According to ML-r²SCAN+U+rVV10, Fr₁₄Ca₃Mn₅Cu₇Cl₅₁ (space group P1̄, triclinic) has an effective mass of a hole (m*h) of 5.5 m_0.
At the ML model of a dielectric-dependent hybrid+SOC level, β-Al0.75In0.25GaO3/β-Al1.25Ga0.75O3 on β-Al0.5Ga1.5O3(010) (remark: this method failed a lab check) shows a valence band lineup (β-Al₀.₇₅In₀.₂₅GaO₃ measured from β-Al₁.₂₅Ga₀.₇₅O₃) of 0.10 eV.
At the ML-r²SCAN level, a-W₆₅Nb₇Si₂₈ (at.%) (remark: a learned potential made the glass; the modulus is about 15% above a fully relaxed glass's) shows an elastic modulus of 228 GPa.
According to ML-r²SCAN+U and HSE06, TcMo(PO₄)₂ (space group P2₁/m, monoclinic) has a static εr of 7.1.
According to ML-r²SCAN, Ta₃Ge₂Fe (space group P4/mmm, tetragonal) has a shear modulus of 75 GPa.
At the ML-r²SCAN level, the Sb_Bi + Bi_Sb antisite pair in Ba₄InBiSb₂Se₁₀ (space group Cmc2₁, orthorhombic) (charge: 0) shows a close anti-site pair energy of 0.10 eV.
According to ML-r²SCAN, an amorphous SiO₂/HfO₂ gate stack with 75% Ge–25% Tc oxide dipole layer (remark: a learned potential made the glass; this method failed a lab check; the HfO2 is largely crystalline) has a threshold voltage shift ΔVth of -0.177 V.
At the ML-r²SCAN and r²SCAN+rVV10 level, Rb₂Si₂O₅ (space group C2/c, monoclinic) shows an electronic part of the relative permittivity (εel) of 2.35.
According to ML-r²SCAN+rVV10, C₄H₇TlO₆ (space group Cc, monoclinic) has a shear modulus of 9.4 GPa.
According to ML-r²SCAN and r²SCAN+rVV10, CaZr(H₂VO₂)₆ (space group Pc, monoclinic) has a static εr of 14.3.
At the ML-r²SCAN level, the (101̄) face of Ce₂AlGe₆ (space group C2/m, monoclinic) shows a work function of 4.00 eV.
At the ML-r²SCAN+rVV10 with HSE06 band edges level, a film of cubic TbHg(100) on tetragonal ZnP₂(001) (remark: this method failed a lab check; 4f levels left out) shows an n-type SBH of 0.61 eV.
At the ML model of a learned potential level, amorphous Ta49Sc30Sb21 oxide shows a dens. of 5.64 g/cm3.
At the ML-r²SCAN level, a neutral C vacancy in C4H14N16O2 (space group P-1) (C-rich) shows an energy of formation of 0.77 eV.
At the ML-r²SCAN+rVV10 with HSE06 band edges level, the interface between Fe(110) and LiTaO₃(112̄0) (lithium niobate structure) shows an n-type SBH of 1.28 eV.
At the ML-r²SCAN+rVV10 level, Al3Sc(111) on TiO2-ended BaTiO3(001) (cubic perovskite structure) (remark: this method failed a lab check) shows a W_sep of 1.74 J/m2.
According to ML-r²SCAN+rVV10, the interface between TiN(001) and Sr-terminated SrSnO₃(010) (orthorhombic perovskite structure) (remark: this method failed a lab check) has a W_sep of 0.91 J/m2.
According to ML-r²SCAN, PbV₂O₆ (space group Pnma, orthorhombic) has an estimated energy gap of 2.41 eV.
At the ML-r²SCAN and HSE06 level, SrNb₂O₆ (space group P1̄, triclinic) shows a static εr of 15.1.
At the ML-r²SCAN+rVV10 level, SrPtAg (space group I4₁md, tetragonal) shows a heat of formation of -0.54 eV/atom.
At the ML-r²SCAN level, amorphous Mo58Zr26Sc11Fe5 (remark: a learned potential made the glass; the modulus is about 15% above a fully relaxed glass's) shows an elastic modulus of 97 GPa.
According to an ML model of a learned potential, non-crystalline Ge₈As₂₄Te₃₄S₃₄ (at.%) has a dens. of 4.21 g/cm3.
According to ML-r²SCAN+rVV10, InGa₃Se₄ (space group P3m1, trigonal) has an estimated energy gap of 1.15 eV.
At the ML-r²SCAN level, the (111) face of LiAlSe₂ (space group Cmmm, orthorhombic) (from the bulk band edges) shows an ionization potential of 6.06 eV.
At the ML-r²SCAN+rVV10 level, InSI (space group Pmmn, orthorhombic) shows an effective mass of a hole (m*h) of 0.85 m_0.
At the ML-r²SCAN level, Ba₄Ag₃F₁₂ (space group Im3̄, cubic) shows a shear modulus of 15.9 GPa.
According to ML-HSE, Ca3EuTi4O12 (space group Pm) has a heat of formation of -3.31 eV/atom.
According to ML-r²SCAN, amorphous S42Ge15Se43 (remark: a learned potential made the glass) has a zero-frequency dielectric constant of 6.25.
According to ML-r²SCAN, Y₆WO₁₂ (space group R3̄, rhombohedral) has an effective mass of electrons of 8.1 m_0.
According to ML-HSE, zirconium incorporated on the yttrium sublattice (ZrY) in YCuOSe (space group P4/nmm, tetragonal) (remark: further charges may be stable) has an E(-/0) - E_VBM of 2.07 eV.
According to ML-r²SCAN with HSE06's shift, amorphous Si43Al35Hf22 oxynitride with 20% N (remark: a learned potential made the glass; this method failed a lab check) has an estimated optical band gap (Tauc) of 4.83 eV.
According to ML-r²SCAN+U, Ba2MnSi2O7 (space group Pmn21) has an effective mass of a hole (m*h) of 24.5 m_0.